According to ML-r2SCAN shifted to the HSE06 gap, SrCdF4 (I4/mcm) has a birefringence value (Δn) at λ = 589 nm of 0.003.

At the ML-r2SCAN+rVV10 shifted to the HSE06 gap level, TlRbAu2S2 (No. 11) shows a birefringence value (Δn) at λ = 589 nm of 0.5.

According to ML-r2SCAN+U shifted to the HSE06 gap, MnZnNi7Hg4O20 (No. 5) has a birefringence value (Δn) at λ = 589 nm of 0.3.

At the ML-r2SCAN shifted to the HSE06 gap level, Rb2Zr(BO3)2 (No. 166) shows a birefringence value (Δn) at λ = 589 nm of 0.09.

At the ML-r2SCAN shifted to the HSE06 gap level, CaAsO2(PO4) (No. 14) shows a birefringence value (Δn) at λ = 589 nm of 0.04.

According to ML-r2SCAN shifted to the HSE06 gap, KAgPb2F6 (R-3) has a birefringence value (Δn) at λ = 589 nm of 0.04.

At the ML-r2SCAN shifted to the HSE06 gap level, NdTeReO8 (P21/c) shows a birefringence value (Δn) at λ = 589 nm of 0.04.

At the ML-r2SCAN+rVV10 shifted to the HSE06 gap level, KNa2SbO4 (No. 139) shows a birefringence value (Δn) at λ = 589 nm of 0.04.

At the ML-r2SCAN shifted to the HSE06 gap+SOC level, potassium tetraoxotechnetate(VII) (KTcO4) (No. 13) shows a birefringence value (Δn) at λ = 589 nm of 0.05.

At the ML-r2SCAN+rVV10 shifted to the HSE06 gap level, Mg6Si11As4P4 (No. 1) shows a birefringence value (Δn) at λ = 589 nm of 0.16.

At the ML-r2SCAN+U shifted to the HSE06 gap level, Cs2NbI6 (No. 164) shows a birefringence value (Δn) at λ = 589 nm of 0.18.

At the ML-r2SCAN+rVV10 shifted to the HSE06 gap level, Tm2GeTe4 (No. 62) shows a birefringence value (Δn) at λ = 589 nm of 0.4.